| formula | symmetry | case | functional | remark | result |
|---|---|---|---|---|---|
| amorphous Ge26As24S50 | - | - | an ML model of a learned potential | - | density 3.23 g/cm³ |
| 1L-PtSe2/ZrC(100) interface | - | - | ML-r2SCAN+rVV10 with HSE06 band edges | this method failed a lab check | electron barrier 0.49 eV |
| InPd2La4Ge4 | Cmcm, no. 63 | - | ML-r²SCAN | - | bulk modulus 77 GPa |
| (02-21) Sr6BiInB6O18 surface | R-3, no. 148 | from the bulk band edges | ML-r2SCAN+U | - | ionization energy 5.93 eV |